ML-r2SCAN+rVV10 gives Y3AgTe2 in Immm a Debye characteristic temperature of 239 K.
ML-r2SCAN meta-GGA gives Zr5CuIn4 in P4/mmm a Debye characteristic temperature of 308 K.
ML-r2SCAN meta-GGA gives FeNi5P in P4/mmm a Debye characteristic temperature of 506 K.
ML-r2SCAN meta-GGA predicts that Mn3GaSi2 in Immm has a Debye characteristic temperature of 495 K.